| crystal | symmetry | case | theory | remark | result |
|---|---|---|---|---|---|
| Pt3In/ZnSe(110) metal-semiconductor junction | - | - | ML-r2SCAN | - | energy per unit interface area 0.93 J/m2 |
| monoclinic P2O3 (phosphorus trioxide) | Cc | - | ML-evGW0 | - | predicted electronic band gap 5.91 eV |
| tetragonal ordered CsSrSb0.5P0.5 | P4mm | (100) surface | ML-r²SCAN+rVV10 | - | E_surf 0.47 J/m2 |
| monolayer PtS2 on TaSe2 | - | - | ML-r²SCAN+rVV10 | - | ideal work of separation (unrelaxed) 0.30 J/m2 |
| tetragonal TaP(001)/cubic PbSe(100) stack | - | - | ML-r²SCAN+rVV10 | this method failed a lab check | work per unit area to separate the interface into two free surfaces 2.70 J/m2 |
| Te solute in Mo at 400 K | - | - | ML-r2SCAN | - | GB segregation free energy -1.39 eV |
| ScPd/CdTe(001) metal-semiconductor junction | - | - | ML-r²SCAN with HSE06 band edges | this method failed a lab check | n-type SBH 0.21 eV |
| AlP/InGaP (6.25% In) heterostructure, strained to AlP (001) | - | - | ML-HSE06 with spin–orbit coupling | this method failed a lab check | valence band offset (AlP relative to In0.0625Ga0.9375P) -0.63 eV |